Neural-network predictions for real and hypothetical materials (not first-principles results):

film of a-Al0.6La0.4O0.91N0.39 on gallium nitride | ML-r²SCAN with hybrid band edges (remark: a learned potential made the glass; this method failed a lab check) | conduction band offset (Al0.6La0.4O0.91N0.39 relative to GaN): 1.54 eV
film of a-Tm0.6Ga0.4O1.5 on gallium nitride | ML-r²SCAN with hybrid band edges (remark: a learned potential made the glass; this method failed a lab check; 4f levels left out) | conduction band offset (Tm0.6Ga0.4O1.5 relative to GaN): 1.07 eV